HgNi2WO6 (space group R3) was studied in ML-r2SCAN+U and HSE06, where its ε_s equals 18.8.
B8 Ra3 S14 Se4 Y2 (space group Pmm2) was studied in ML-HSE06+D3, where its estimated bandgap energy equals 2.97 eV.
Within ML-r2SCAN+rVV10, a cubic RbH(100)/face-centered cubic Au(110) junction, lattice match 4 (remark: this method failed a lab check) is found to have a work of separation of 1.26 J/m².
Within ML-HSE06, a (111)-oriented surface of C13H19ClO4 (space group P2_1) (from the bulk band edges) is found to have an ionization potential (IP) of 6.60 eV.